Estimates for ideal, clean interfaces

| Formula | Method | Remark | Ideal work of separation [J/m2] |
|---|---|---|---|
| Sm (0001)/trigonal La2O3 (0001) | ML-r²SCAN+rVV10 | this method failed a lab check: work of separation | 1.2 |
| Nb3Au (100)/WO3 (001) | ML-r²SCAN+rVV10 | this method failed a lab check: work of separation | 3 |
| SrMnO3 (111)/LiO (0001) | ML-r²SCAN+rVV10 | - | 1.7 |
| CoB (210)/CuInS2 (110) | ML-r²SCAN+rVV10 | this method failed a lab check: work of separation | 1.5 |
| TmMg (110)/polar orthorhombic ZrO2 (100) | ML-r²SCAN+rVV10 | this method failed a lab check: work of separation | 2 |
| RbDyO2 (10-14)/cubic ZrO2 (110) | ML-r²SCAN+rVV10 | - | 1.8 |
| Pt (111)/Sr2SnS4 (010) | ML-r²SCAN+rVV10 | this method failed a lab check: work of separation | 1.1 |
| TiAl (101)/Cu3Al (001) | ML-r²SCAN+rVV10 | - | 3.4 |
| tetragonal MoO2 (100)/Pt (110) | ML-r²SCAN+rVV10 | - | 1.7 |
| Ru (0001)/InGaN2 (110) [wurtzite (10-10)] | ML-r²SCAN+rVV10 | this method failed a lab check: work of separation | 2.4 |
| TiO (20-1)/MgAg (111) | ML-r²SCAN+rVV10 | - | 1.6 |
| P-3m1 Zr5Te6(10-10) on P4/mmm MnPd(110) | ML-r²SCAN+rVV10 | - | 1.9 |
| Ru (10-11)/t-HfO2 (100) | ML-r²SCAN+rVV10 | this method failed a lab check: work of separation | 1.7 |
| Cu(001) on Nb2O5(110) (B-type pentoxide structure) | ML-r²SCAN+rVV10 | this method failed a lab check: a work of adhesion's change between two substrates | 1.1 |
| LaZn (100)/BaNbO3 (100) | ML-r²SCAN+rVV10 | - | 2.4 |
| hexagonal NbN (10-10)/BaPd (010) | ML-r²SCAN+rVV10 | - | 1.5 |
| Pm-3m ThRh3(111) on P63/mmc Hf(0001) | ML-r²SCAN+rVV10 | - | 4.6 |
| TiGe2 (010)/Li (110) | ML-r²SCAN+rVV10 | - | 1.6 |
| Ti5Si4 (101)/MgCu2 (100) | ML-r²SCAN+rVV10 | - | 3 |
| Cmcm Fe3Al2Si4(021) on Fm-3m Yb(100) | ML-r²SCAN+rVV10 | - | 2.5 |
| W (110) on a C54-structured TiSi2 (111) substrate | ML-r²SCAN+rVV10 | this method has passed no lab check, and failed one on pairs that react | 4.1 |
| NbSb2 (10-1)/LaGa2 (0001) | ML-r²SCAN+rVV10 | - | 2.2 |
| ScSi (010)/SnO (001) | ML-r²SCAN+rVV10 | this method failed a lab check: work of separation | 1 |
| Pm-3m ZrRh3(110) on Fm-3m Co(111) | ML-r²SCAN+rVV10 | - | 3.9 |